Formula	Theory	Remark	Electron barrier [eV]
Th(110) (Fm-3m) on RbSmSe2(10-14) (R-3m), fit 2	ML-r²SCAN+rVV10 with HSE06 band edges	this method failed a lab check; 4f levels left out	0.25